# Properties predicted by machine learning for known or invented materials

With ML-r2SCAN, we obtain for tetragonal Tl4Pb3F10 (#139) an effective mass of holes of 1.97 m_e.

With ML-r²SCAN+rVV10, we obtain for monoclinic Cd2SrBr6 (#12) an effective mass of holes of 2.02 m_e.

Calculations on tetragonal Sr5Hf4S13 (#139) with ML-r²SCAN+rVV10 yield an effective mass of holes of 1.27 m_e.

With ML-r²SCAN+U+rVV10, we obtain for trigonal NiTcBr6 (#162) an effective mass of holes of 3.4 m_e.

With ML-r²SCAN+rVV10, we obtain for triclinic B20H22CuN4O8 (#2) an effective mass of holes of 22.2 m_e.

With ML-r2SCAN, we obtain for tetragonal CaCd4F10 (#139) an effective mass of holes of 4.0 m_e.

Calculations on tetragonal Cs2SeBr5 (#123) with ML-r²SCAN+rVV10 yield an effective mass of holes of 1.06 m_e.

With ML-r2SCAN, we obtain for rhombohedral Rb2Zr(ClO3)6 (#148) an effective mass of holes of 18.1 m_e.

With ML-r2SCAN, we obtain for hexagonal KP4N7 (#173) an effective mass of holes of 2.10 m_e.

With ML-r²SCAN+U, we obtain for HgSc5Cr5F30 (I-4) an effective mass of holes of 31.6 m_e.

With ML-r²SCAN+rVV10, we obtain for monoclinic In3Sb2S4Cl9 (#12) an effective mass of holes of 4.6 m_e.

Calculations on rhombohedral YbGaF6 (#148) with ML-r2SCAN yield an effective mass of holes of 19.0 m_e.

With ML-r2SCAN, we obtain for ZnTcO3 (P63/mmc) an effective mass of holes of 2.84 m_e.

Calculations on monoclinic C4H10Ir4Si (#4) with ML-r²SCAN+rVV10 yield an effective mass of holes of 1.38 m_e.

Calculations on tetragonal KNaAgPS4 (#82) with ML-r2SCAN yield an effective mass of holes of 1.18 m_e.

With ML-r²SCAN+rVV10, we obtain for monoclinic C4H10N4Te2 (#15) an effective mass of holes of 1.72 m_e.